SrCaScO3Cl (P4/nmm), Sr on Cl's site, in the growth that favours it most | ML-r2SCAN with HSE06 band edges (remark: further charges may be stable) | defect formation energy at mid-gap 0.91 eV
BaSrZn2O2S2 (P3m1), S vacancy, in the growth that favours it most | ML-r2SCAN with HSE06 band edges (remark: further charges may be stable) | defect formation energy at mid-gap 1.52 eV
Li8 Nb2 O9 (P1̄, no. 2), Cl dopant on an O site, growth conditions giving the lowest defect formation energy | ML-r2SCAN with HSE06 band edges (remark: further charges may be stable) | defect formation energy at mid-gap 0.58 eV
Mg2 Nb2 O7 (C2/m, no. 12), H interstitial, growth conditions giving the lowest defect formation energy | ML-r2SCAN with HSE06 band edges (remark: further charges may be stable) | defect formation energy at mid-gap 0.07 eV
LaCuSe2 (P21/c), P on Se's site, in the growth that favours it most | ML-r2SCAN with HSE06 band edges (remark: further charges may be stable) | defect formation energy at mid-gap 0.78 eV
AgAlO₂ (silver aluminium oxide) (R3̄m, no. 166), Mg dopant on an Al site | an ML model of the study of a defect (r2SCAN+rVV10, against HSE06's band edges) (remark: further charges may be stable) | E_f(defect) at EF = (EV + EC)/2 for the most favorable chemical potentials 0.41 eV
Ba1 Se4 Sn1 Zn1 (Ama2, no. 40), missing Zn atom, growth conditions giving the lowest defect formation energy | ML-r2SCAN with HSE06 band edges (remark: further charges may be stable) | defect formation energy at mid-gap 1.17 eV
Y₂Ge₂O₇ (yttrium digermanate) (Fd3̄m, no. 227), Sm dopant on an Y site | an ML model of the study of a defect (r2SCAN, against HSE06's band edges) (remark: further charges may be stable) | E_f(defect) at EF = (EV + EC)/2 for the most favorable chemical potentials 0.09 eV